Estimated by a model fitted to DFT

When O substituting for Si adjacent to Sn occupying one Si site in hafnon, HfSiO4 is calculated with ML-predicted HSE06 (remark: shallow levels aren't counted), the energy of the -4/-5 transition above the valence band top is 6.82 eV.

When the Be_i-Fe_i pair in cubic diamond (C) is calculated with estimated HSE06, the binding energy (attraction positive) for Be_i(0) + Fe_i(-1) → Be_i–Fe_i(-1) is 1.7 eV.

We ran surrogate HSE06 on the nearest-neighbour pair of P occupying one Ga site and N at an interstitial site in wurtzite GaN and found that its binding energy (attraction positive) for P_Ga(0) + N_i(-1) → P_Ga–N_i(-1) is 2.53 eV.

When carbon substituting for germanium next to a K_i interstitial in diamond-cubic Ge in Fd-3m is calculated with estimated HSE06, the neutral binding energy is -0.05 eV.

We ran ML-estimated HSE06 on the nearest-neighbour configuration of Mo occupying one Ga site and C at a site normally held by O in β-Ga2O3 (remark: shallow levels aren't counted) and found that its charge transition level (+3/+2) below the conduction band minimum is 2.42 eV.

When a complex of substitutional chlorine on the oxygen sublattice and a Ta_Al substitution in sapphire (Al2O3) is calculated with ML-predicted HSE06, the energy lowering upon pairing, Cl_O(+1) + Ta_Al(-1) → Cl_O–Ta_Al(0) is 1.17 eV.

When the nearest-neighbour pair of K occupying one Mo site and one Be atom in place of a host Mo atom in bulk 2H-MoS2 is calculated with estimated HSE06 (remark: shallow levels aren't counted), the ε(0/-1) above the valence band maximum is 0.35 eV.

We ran ML-predicted HSE06 on In on Zr's site next to interstitial H in monoclinic ZrO2 in P21/c (remark: shallow levels aren't counted) and found that its transition level above valence band (+1/0) is 0.38 eV.